Approximate values: calculated results with some random noise added.

As for interstitial F at the GaAs/Ge(110) interface (1.46 × 10¹⁴ atoms per square centimeter), the energy difference, interfacial interstitial minus principal interface site with approximate hybrid DFT (HSE06) comes out at 0.00 eV.
The table lists the approximate hybrid DFT (HSE06) energy at the As site in bulk GaAs relative to the main interface site for P replacing As at the interface between In$_{0.25}$Ga$_{0.75}$As and the GaAs(001) substrate (1.56 × 10¹⁴ atoms per square centimeter) as -0.1 eV.
The approximate DFT (r2SCAN) result for the energy at the As site in bulk In$_{0.25}$Ga$_{0.75}$As relative to the main interface site of C in place of As at the interface of In0.25Ga0.75As on GaAs(001) (1.56×10¹⁴ per cm²) is 0.03 eV.
The approximate hybrid DFT (HSE06) value of the energy for As-site substitution in the second In$_{0.5}$Al$_{0.5}$As atomic layer with respect to the main interfacial site for P replacing As at the interface between In$_{0.5}$Al$_{0.5}$As and the In$_{0.5}$Ga$_{0.5}$As(001) substrate (1.44 × 10¹⁴ atoms per square centimeter) is 0.0 eV.
Checked the approximate DFT (r2SCAN) ΔE vs. main interface site (Ge site, Ge interior) for N substituting for Ge at the interface between GaAs and the Ge(001) substrate (1.55 × 10¹⁴ atoms per square centimeter) and got 0.37 eV.
Result for the Mg-on-Al or Mg-on-Ga substitutional defect at the interface of Al$_{0.5}$Ga$_{0.5}$As on (001) GaAs (1.56 × 10¹⁴ atoms per square centimeter), approximate DFT (r2SCAN) level, E(Ga site, 4th atomic layer of GaAs) − E(main interface site): about 0.0 eV.
The approximate DFT (r2SCAN) data give the energy at the Si site in bulk Si$_{0.75}$Ge$_{0.25}$ relative to the main interface site for the Si/Si$_{0.75}$Ge$_{0.25}$(001) heterostructure with Zn replacing an interfacial Ge or Si atom (1.66 × 10¹⁴ atoms per square centimeter) (remark: the alloy is an ordered stand-in) as about 0.0 eV.
Here the energy on the In site in the third InP atomic layer relative to the main interface site for the Al-on-Ga or Al-on-In substitutional defect at the interface of In$_{0.5}$Ga$_{0.5}$As on (001) InP (1.43 × 10¹⁴ atoms per square centimeter) is given by approximate DFT (r2SCAN) as -0.04 eV.
If approximate DFT (r2SCAN) is used for P replacing N at the interface between In$_{0.25}$Ga$_{0.75}$N and the GaN(0001) substrate (2.85 × 10¹⁴ atoms per square centimeter), the resulting energy at the N site in the sixth atomic layer of GaN relative to the main interface site is about 0.42 eV.
Evaluating the energy at the As site in bulk In$_{0.5}$Ga$_{0.5}$As relative to the main interface site for O in place of As or P at the interface of In0.5Ga0.5As on InP(001) (1.43×10¹⁴ per cm²) with approximate DFT (r2SCAN) gives about 0.24 eV.
Evaluating the energy for P-site substitution in the second In$_{0.5}$Ga$_{0.5}$P atomic layer with respect to the main interfacial site for the S-on-As or S-on-P substitutional defect at the interface of In$_{0.5}$Ga$_{0.5}$P on (001) GaAs (1.56 × 10¹⁴ atoms per square centimeter) with approximate DFT (r2SCAN) gives -0.02 eV.
If you need the energy for Ga-site substitution in the second In$_{0.25}$Ga$_{0.75}$N atomic layer with respect to the main interfacial site for Be in place of Ga or In at the interface of In0.25Ga0.75N on GaN(0001) (2.85×10¹⁴ per cm²), approximate DFT (r2SCAN) gives about -0.03 eV.
For a system consisting of an interfacial Sn_Ge or Sn_Si defect in the Ge/Si(001) heterostructure (1.69 × 10¹⁴ atoms per square centimeter), the approximate DFT (r2SCAN) dopant energy on the Si lattice site in the third Si atomic layer from the interface, relative to the primary interface site is 0.07 eV.
Entry for Sc in place of Al or Ga at the interface of Al0.5Ga0.5As on GaAs(001) (1.56×10¹⁴ per cm²): approximate DFT (r2SCAN) energy at the Ga site in bulk GaAs relative to the main interface site = 0.1 eV.
Approximate DFT (r2SCAN) | the B-on-Al or B-on-In substitutional defect at the interface of In$_{0.5}$Al$_{0.5}$As on (001) InP (1.43 × 10¹⁴ atoms per square centimeter) | energy at the Al site in bulk In$_{0.5}$Al$_{0.5}$As relative to the main interface site | about 0.2 eV
For a substitutional Sb impurity (Ge or Si site) at the Si$_{0.5}$Ge$_{0.5}$-on-Si(110) interface (1.19 × 10¹⁴ atoms per square centimeter) (remark: the alloy is an ordered stand-in), we find the approximate DFT (r2SCAN) energy at the Si site in bulk Si$_{0.5}$Ge$_{0.5}$ relative to the main interface site to be about 0.05 eV.
Entry for the Ge/Si$_{0.25}$Ge$_{0.75}$(001) heterojunction with O incorporated interstitially at the interface (1.59 × 10¹⁴ atoms per square centimeter) (remark: the alloy is an ordered stand-in): approximate hybrid DFT (HSE06) energy difference, interfacial interstitial minus principal interface site = about 0.03 eV.
Question: For a substitutional Tl impurity (Ge or Si site) at the Si$_{0.5}$Ge$_{0.5}$-on-Si(110) interface (1.19 × 10¹⁴ atoms per square centimeter) (remark: the alloy is an ordered stand-in), what is the energy for Ge-site substitution in the second Si$_{0.5}$Ge$_{0.5}$ atomic layer with respect to the main interfacial site in approximate hybrid DFT (HSE06)? Answer: about 0.08 eV.
